crystal, space group, theory, plasma frequency ωp [eV]
MnAg2Zn4, Cmmm, ML-r²SCAN, 5.63
Pb6Pd24CuGa8, F222, ML-r²SCAN, 3.26
Mn3Ti2Sb, P-3m1, ML-r²SCAN, 3.29
Bi5La8As, I-4, ML-r2SCAN+rVV10, 1.52
Mo3Ga6Nb2TaPr3, P4/mmm, ML-r²SCAN, 2.83
In3ZnCa2, Cm, ML-r²SCAN, 3.79
Pd2ScY2, P4/mbm, ML-r²SCAN, 2.56
Pb2SbAt, R-3m, ML-r²SCAN, 0.85
Al3ZnLa6, P21/m, ML-r²SCAN, 1.72
ordered YbSi0.8Sn4Ge1.2, Ima2, ML-r²SCAN, 1.72
Al3Ni4Ti, R-3m, ML-r²SCAN, 3.88
Ni4Pd3Ta2, C2/m, ML-r²SCAN, 3.17
NiGa6V7Ta3Mg2, P3m1, ML-r²SCAN, 1.81
Zr2Li5SrN4, C2/m, ML-r²SCAN, 2.57
P3Rh2Si7, Cmmm, ML-r²SCAN, 3.43
Al9Tb6Cs2SiGe15, Ibam, ML-r²SCAN, 2.62